Estimates, from a fitted model

For each compound: ML-estimated E_g [electron volts]; ML-estimated ion-clamped dielectric constant
Ce0.02La0.98P3O9, 8.0 2.62
C₂S, 3.0 3.97
Ni0.75Co0.25MoO4, 2.0 4.58
K₂Ge₀.₇Si₀.₃F₆, 8.2 1.90
Ba3Cs2Se4, 3.3 4.30
Ba₃Sn₀.₃₃Bi₂.₆₇Se₈, 0.8 11.3
BaCuSe₀.₉₄S₀.₀₆F, 3.0 5.1
TaCa₃As₃O, 1.3 8.1
Ca2RuSe4 (I4/mmm), 0.59 8.9
Cr₃NaF₁₀, 3.9 2.27
Zn₀.₉₇Cu₀.₀₃O, 3.2 3.75
IrSe₁.₉₆Te₀.₀₄, 0.9 15.9
HgGa₄As₄Se, 1.0 11.3
HfTeH₉C₃OF₅, 3.4 2.68
LiVO₅S, 2.3 3.01
KFeSe₂O₆ (Pnma), 2.6 3.58